Approximate values from a learned model for possibly hypothetical materials (not first-principles results).

Ti8Fe9Sb2 (space group R-3m, rhombohedral)
functional: ML-PBEsol
predicted band gap: 0.00 eV